Machine-learning estimates, not calculations

Task: estimate the ML-estimated r²SCAN+rVV10 result for rhombohedral Ti2O3(0001)/cubic PdAs2(100).
Answer: ideal work of separation 2.1 J m⁻²

Q: What does ML-estimated r²SCAN+rVV10 give for orthorhombic BiGaO3(100)/cubic FeSi(100)?
A: The ideal work of separation is 1.8 J m⁻².